# Approximate values from a learned model

Within ML-r2SCAN+rVV10 with HSE06 band edges, Ru(0001) on LiNbO3(11−20) (lithium niobate structure) is found to have an n-type SBH of 1.2 eV.

Within ML-r2SCAN, KPdPaS3 in Cmcm is found to have an estimated electronic band gap of 0.9 eV.

cubic GeTe (110) on top of As₂Se₃ (010) was studied in ML-r2SCAN+rVV10 with HSE06 band edges, where its ΔE_v (GeTe relative to As₂Se₃) equals 1.3 eV.

F₂Hf₆O₂₃Ra₉Sc₂ in No. 119 was studied in ML-r2SCAN, where its modulus of rigidity (G) equals 76 GPa.

Within ML-r2SCAN, amorphous Co77P10Si13 (remark: a learned potential made the glass) is found to have a formation energy per atom (E_form) of -0.1 eV per atom.

Within ML-HSE06, AcO₄Ta(101) surface in No. 88 (from the bulk band edges) is found to have an ionization potential of 6.2 eV.

a Si₂Nb₂O₉/1L WS₂ gate stack was studied in ML-r2SCAN with hybrid band edges (remark: a learned potential made the glass; this method failed a lab check), where its conduction band offset (barrier for electrons) equals 0.4 eV.

CMoO₁₁Si₂Sn in No. 14 was studied in ML-HSE06, where its static dielectric constant κ equals 5.9.